Machine-learned estimates follow: all values approximate what the named method would give, and none is a calculation or measurement. Some random noise has been added.

With estimated HSE06, the interstitial binding energy (relative to the existing neutral cluster and a distant neutral interstitial, positive if bound) for a vacancy with four Ga on neighbouring lattice sites in Si with Co at an interstitial site attached is 1.4 eV.
Using estimated HSE06, we find that the neutral-pair binding energy (positive when the pair is more stable than its separate neutral parts) for a single B interstitial with one Al atom in an interstitial position as its nearest neighbour in zinc-blende ZnS is 2.3 eV.
Estimated HSE06 | F at an interstitial site immediately neighbouring Cl substituting for N in wurtzite GaN | neutral binding energy (referenced to the two isolated neutral defects, positive if pairing is favoured) | about 3.7 eV
The value we adopt for the estimated r2SCAN interfacial dopant segregation energy of a single S atom replacing Si at the interface between TaRh3 (relaxed from COD 1537859) and Si(110) (remark: an idealized interface) is -2.6 eV.
Based on estimated HSE06, the pairwise binding energy for one N atom in place of a host O atom in the first coordination shell of a single Nb interstitial in bixbyite Sc2O3 (remark: all defects neutral) is estimated at 4.2 eV.
Within estimated r2SCAN, the relaxed work of separation (impurity left on the energetically preferred surface) for Cr(110)/GeO2(110) (rutile structure) with a sheet density of 1.1e15 H atoms per cm² between film and substrate (remark: not checked against measurements) comes to 0.5 J/m².
If estimated r2SCAN is used for a layer of Y(0001) on a substrate of ε-TaN-type TaN(10-11) with 2.9 B atoms per square nanometre sandwiched between them (remark: not checked against measurements), the resulting relaxed work of separation (cost per unit area of detaching the film, with the impurity on the more favourable face) is 2.97 J/m².
For one S atom in an interstitial position at the Si(111) face beneath a layer of Zn (remark: an idealized interface), the dopant segregation energy (best interface site relative to the semiconductor interior, negative if the interface is preferred) expected from estimated r2SCAN is -2.5 eV.
With the estimated r2SCAN+rVV10 functional, the interfacial work of separation (both surfaces relaxed, impurity retained by the one that binds it more strongly) for the Bi(0001)/bixbyite-type Sc2O3(110) interface with an amount of B equivalent to 0.88 ML (remark: this method failed a lab check: a work of adhesion's change between two substrates) works out to about 0.61 J/m2.
This section concerns Pd-ended delafossite-type PdCoO2(0001) covered first with 8.8e14 O atoms per square centimetre and then with TiAl(101) (remark: not checked against measurements), whose work of separation (relaxed, with the impurity staying on whichever surface gives the lower energy) in estimated r2SCAN is 3.23 J/m2.
The short answer is that the estimated HSE06 neutral-pair binding energy (positive when the pair is more stable than its separate neutral parts) for one Au atom in an interstitial position directly beside N substituting for S in bulk 2H-WS2 is 1.5 eV.
When the BaGe (relaxed from COD 2311050)/Si(111) heterointerface hosting the Cl interstitial (remark: an idealized interface) is treated with estimated r2SCAN, the segregation energy (minimum dopant energy over interface sites minus its energy within the semiconductor) is -6.2 eV.
